| Crystal | Space group | Functional | Shear modulus μ [GPa] |
|---|---|---|---|
| Ru$_{2}$Bi$_{6}$Co$_{4}$Ga$_{3}$Y$_{3}$O$_{27}$ | P$\bar{1}$ | ML-r2SCAN+U | 66 |
| BaCu3SbO5 | P2221 | ML-r²SCAN | 27.5 |